# Learned estimates of DFT results for real and hypothetical materials (not first-principles results)

Compound	Symmetry	Method	Maximum plasma frequency [eV]
orthorhombic Fe₂Co₃CuNi₂	Pmmm, no. 47	ML-r2SCAN meta-GGA	6.59
Ti5RuIr4	P4/mmm	ML-r2SCAN meta-GGA	5.69
hexagonal SrRh₆Si₄	P6̄m2, no. 187	ML-r2SCAN meta-GGA	3.55
Ra2P	I-42d	ML-r2SCAN meta-GGA	1.59
Ta4Co8Ga3Al	I4/mmm	ML-r2SCAN meta-GGA	3.08
monoclinic Al₄Ga₃	Cm, no. 8	ML-r2SCAN meta-GGA	9.70
tetragonal Ge₃As₂Ca	I4/mmm, no. 139	ML-r2SCAN meta-GGA	6.21
monoclinic Y₂VGa₂	C2/m, no. 12	ML-r2SCAN meta-GGA	2.15
rhombohedral Zr₅Ag₃Cu	R32, no. 155	ML-r2SCAN meta-GGA	2.90
monoclinic Ca₂AgGa₂	C2/m, no. 12	ML-r2SCAN meta-GGA	3.91
monoclinic Tb₃Zn₄Si₂	C2/m, no. 12	ML-r2SCAN meta-GGA	3.62
tetragonal YMnNiSi₂	I4̄m2, no. 119	ML-r2SCAN meta-GGA	4.04
orthorhombic CaCu₆Al₆	Immm, no. 71	ML-r2SCAN meta-GGA	5.94
tetragonal SrPdSbGe₂	I4̄m2, no. 119	ML-r2SCAN meta-GGA	4.69
VCa5	I4/mcm	ML-r2SCAN meta-GGA	2.13
tetragonal TaNb₂Be₂	P4/mbm, no. 127	ML-r2SCAN meta-GGA	5.41